ML-r2SCAN+rVV10 with HSE06 band edges predicts that Fm-3m PbS(100) deposited on P-3m1 MgBr<sub>2</sub>(0001) has a conduction offset (film less substrate) of -1.40 eV. ML-r2SCAN+rVV10 with HSE06 band edges gives P6<sub>3</sub>mc ZnO(0001)A deposited on P6<sub>3</sub>mc ZnO(10-10) a conduction offset (film less substrate) of 0.04 eV. ML-r2SCAN+rVV10 with HSE06 band edges gives Fm-3m Li3Sb(100) on Pmn21 Cu2HgSiS4(110) a conduction offset (film less substrate) of 0.81 eV. ML-r2SCAN+rVV10 with HSE06 band edges predicts that P6<sub>3</sub>mc ZnO(11-20) deposited on Fd-3m Ge(110), fit 2 has a conduction offset (film less substrate) of -0.62 eV. ML-r2SCAN+rVV10 with HSE06 band edges predicts that P6<sub>3</sub>/mmc MoS<sub>2</sub>(0001) deposited on P6<sub>3</sub>mc CdSe(10-10), fit 2 has a conduction offset (film less substrate) of 0.38 eV. ML-r2SCAN+rVV10 with HSE06 band edges gives R3c Ag3AsSe3(11-20) on Cmcm MgTi2O5(110) a conduction offset (film less substrate) of -0.06 eV. ML-r2SCAN+rVV10 with HSE06 band edges predicts that I41/a SrWO4(101) on Fm-3m PbF2(111) has a conduction offset (film less substrate) of 0.58 eV. ML-r2SCAN+rVV10 with HSE06 band edges predicts that R32 Ga7Te10(01-12) on F-43m InAs(110) has a conduction offset (film less substrate) of 1.15 eV. ML-r2SCAN+rVV10 with HSE06 band edges predicts that R-3m NaTmS<sub>2</sub>(10-14) deposited on P-43m Cu<sub>3</sub>TaS<sub>4</sub>(100) (remark: 4f levels left out) has a conduction offset (film less substrate) of 0.26 eV. ML-r2SCAN+rVV10 with HSE06 band edges gives P-3m1 TiS<sub>2</sub>(0001) deposited on P6<sub>3</sub>/mmc InGaO<sub>3</sub>(0001) a conduction offset (film less substrate) of -0.88 eV. ML-r2SCAN+rVV10 with HSE06 band edges gives P42/mnm Bi2MgO6(100) on P4/nmm SnO(001) a conduction offset (film less substrate) of -0.91 eV. ML-r2SCAN+rVV10 with HSE06 band edges gives I4/mmm Sr<sub>2</sub>TiO<sub>4</sub>(001) deposited on F-43m AlSb(110) a conduction offset (film less substrate) of -0.84 eV. ML-r2SCAN+rVV10 with HSE06 band edges predicts that F-43m ZnSe(110) deposited on R-3m B<sub>6</sub>P(10-11) has a conduction offset (film less substrate) of -0.91 eV. ML-r2SCAN+rVV10 with HSE06 band edges gives P63/mmc InSe(0001) on R-3m RbErS2(0001) (remark: 4f levels left out) a conduction offset (film less substrate) of -3.29 eV. ML-r2SCAN+rVV10 with HSE06 band edges gives Fm-3m RbI(110) on Fm-3m KBr(100), fit 2 a conduction offset (film less substrate) of -0.16 eV. ML-r2SCAN+rVV10 with HSE06 band edges gives Cmc21 Ge2ON2(110) on R3m MoS2(0001) a conduction offset (film less substrate) of 1.60 eV. ML-r2SCAN+rVV10 with HSE06 band edges gives R-3m RbSmO<sub>2</sub>(0001) deposited on P6<sub>3</sub>/mmc InSe(0001), fit 2 (remark: 4f levels left out) a conduction offset (film less substrate) of 4.50 eV. ML-r2SCAN+rVV10 with HSE06 band edges predicts that Fm-3m NaCl(100) deposited on Pnma SnSe(100) has a conduction offset (film less substrate) of 2.71 eV. ML-r2SCAN+rVV10 with HSE06 band edges predicts that Fm-3m Mg<sub>2</sub>Sn(111) deposited on Pnma Bi<sub>2</sub>S<sub>3</sub>(100) has a conduction offset (film less substrate) of 0.55 eV. ML-r2SCAN+rVV10 with HSE06 band edges predicts that F-43m CuBr(110) deposited on P6<sub>3</sub>/mmc MoTe<sub>2</sub>(0001) has a conduction offset (film less substrate) of 0.54 eV. ML-r2SCAN+rVV10 with HSE06 band edges predicts that F-43m GaN(110) deposited on P-4m2 AlInP<sub>2</sub>(100) [zincblende (110)] has a conduction offset (film less substrate) of -0.37 eV. ML-r2SCAN+rVV10 with HSE06 band edges gives P2/c InNbO<sub>4</sub>(110) deposited on P6<sub>3</sub>/m PrBr<sub>3</sub>(10-10) (remark: 4f levels left out) a conduction offset (film less substrate) of -0.42 eV. ML-r2SCAN+rVV10 with HSE06 band edges predicts that R-3m KLaO<sub>2</sub>(10-14) deposited on Pca2<sub>1</sub> Bi<sub>2</sub>MoO<sub>6</sub>(100) has a conduction offset (film less substrate) of 2.41 eV. ML-r2SCAN+rVV10 with HSE06 band edges gives R-3m NaErS2(10-14) on P42/mnm TiO2(100) (remark: 4f levels left out) a conduction offset (film less substrate) of 1.83 eV. ML-r2SCAN+rVV10 with HSE06 band edges gives Fm-3m PbTe(100) deposited on I-4 Cu<sub>2</sub>ZnSnS<sub>4</sub>(100) a conduction offset (film less substrate) of -0.31 eV. ML-r2SCAN+rVV10 with HSE06 band edges gives P-4m2 Ga<sub>2</sub>AsP(100) [zincblende (110)] deposited on P-3m1 BaMg<sub>2</sub>P<sub>2</sub>(10-11) a conduction offset (film less substrate) of 0.38 eV. ML-r2SCAN+rVV10 with HSE06 band edges predicts that P4/nmm LaCuOS(102) deposited on Pm-3m SrTiO<sub>3</sub>(100) has a conduction offset (film less substrate) of 1.57 eV. ML-r2SCAN+rVV10 with HSE06 band edges gives R-3m NaTmS<sub>2</sub>(0001) deposited on I4/mmm BaO<sub>2</sub>(001) (remark: 4f levels left out) a conduction offset (film less substrate) of 0.64 eV. ML-r2SCAN+rVV10 with HSE06 band edges predicts that Fm-3m KI(100) deposited on Pbcn BiVO<sub>4</sub>(010) has a conduction offset (film less substrate) of 2.57 eV. ML-r2SCAN+rVV10 with HSE06 band edges predicts that Fm-3m HfO<sub>2</sub>(110) deposited on I4<sub>1</sub>/a ZrSnO<sub>4</sub>(112) has a conduction offset (film less substrate) of 0.96 eV. ML-r2SCAN+rVV10 with HSE06 band edges predicts that Fd-3m ZnAl<sub>2</sub>S<sub>4</sub>(110) deposited on I-42d CuGaSe<sub>2</sub>(110) has a conduction offset (film less substrate) of 0.34 eV. ML-r2SCAN+rVV10 with HSE06 band edges gives P-4m2 Si<sub>3</sub>Ge(112) [diamond structure (110)] deposited on P4<sub>2</sub>/mnm MgH<sub>2</sub>(101), fit 2 a conduction offset (film less substrate) of -1.24 eV.